Estimates, from a fitted model

For each compound: ML-estimated enthalpy of formation [eV/atom]; ML-estimated characteristic Debye temperature [K]
TeBr2O3, -0.57 170
FeCrSe4, -0.47 280
LuInO3, -2.91 400
CsEuF4, -3.78 220
CoLa2S4, -1.90 300
Hf7Sb8, -0.69 250
As2S, -0.13 190
RbAlZn3Fe6F28, -2.72 400
NdAs3O9, -2.01 390
Tm3Fe5O12, -2.61 500
ZnP2H2Ag6O10, -1.28 240
Rb3ZnCl5, -2.07 170
Li2Mn3O7, -2.06 550
sodium manganate(VII), -1.36 290
Pd2S, -0.27 240
Hg3S2BrCl, -0.50 120
K2RbYCl6 (No. 225), -2.43 190
Si3NiO7, -2.76 610
CoCl3, -0.87 230
Nd2NO2, -2.96 370
Zn2Br2N (Fddd), -0.74 210
Ta6Ni16B7, -0.47 400
TiGeO4, -2.60 680
Na3WS3N, -0.95 220
N2OTi2, -2.05 630
ZrSn, -0.69 290
YbBe2RhO5, -2.63 490
antimony(V) bromide, -0.47 110
DyP3, -0.89 340
Bi3Cl10I, -0.84 130
HoMg3, -0.11 320
SmNdO3, -3.77 390